Calculated results with some random noise added

Within approximate HSE06, W hopping via vacancies in HfO2 (P21/c) (monoclinic, on Hf's site, paired with a vacancy of Hf, charge -2) (remark: The r2SCAN search in the smaller supercell gave a path whose top lies 0.2 eV above this path's highest saddle in that same cell) is found to have a migration barrier (along [0 0 1]) of 3.19 eV. Substitutional fluorine on the nitrogen sublattice next to a germanium atom occupying a gallium site in wurtzite GaN (P63mc) was studied in approximate HSE06, where its transition level above valence band (+3/+1) equals 1.49 eV. Within approximate HSE06, a vacancy of O next to a vacancy of O in θ-Al2O3 is found to have a transition level for +2/0 relative to the VBM of 3.13 eV. Within approximate HSE06, the O monovacancy and Cl on the O sublattice on neighbouring sites in monoclinic ZrO2 is found to have a pair binding energy at total charge +2 of 0.18 eV. A complex of an Al atom occupying a Si site and a K atom at an interstitial site in α-quartz SiO2 was studied in approximate HSE06, where its neutral complex dissociation energy equals 8.02 eV.